According to ML-r²SCAN+rVV10, NaSbSe2 (P21/c) has a formation energy per atom of -0.71 eV/atom.
According to ML-r²SCAN, Hf3 Pd1 (Pnma) (remark: without LO-TO splitting) has a maximum zone-center phonon frequency (no LO-TO splitting) of 191 1/cm.
According to ML-r²SCAN+rVV10, Sb(0001) deposited on CaTiO₃(100) (orthorhombic perovskite structure) (remark: this method failed a lab check) has a reversible work per unit area to separate the interface into two free surfaces of 0.34 J/m².
At the ML-r²SCAN+U+rVV10 level, the (0001) face of Cr₉Si₂O₁₅(CH₃)₂(BO₃) (P3̄) shows an ionization potential of 6.49 eV.
At the ML-PBEsol level, As1 Cu1 Ge1 Te1 (P1̄) shows a predicted energy band gap of 0.00 eV.
According to ML-r²SCAN+rVV10, Na14Dy2MgTi7S25 (P1) has an electron effective mass m* of 4.3 m_0.
At the ML-r²SCAN+rVV10 with HSE06 band edges level, a selenium monovacancy in Bi1 Ga1 Se3 (Cmc2₁) (in the growth environment that most promotes this defect) (remark: further charges may be stable) shows a formation energy (E_F = E_g/2) of 1.38 eV.
At the ML-r²SCAN with hybrid band edges level, the amorphous N₀.₈Tb₀.₂O₂.₃/4H-SiC insulator-semiconductor interface (remark: a learned potential made the glass; this method failed a lab check; 4f levels left out) shows a conduction-band offset ΔE_c (N₀.₈Tb₀.₂O₂.₃ relative to 4H-SiC) of 1.69 eV.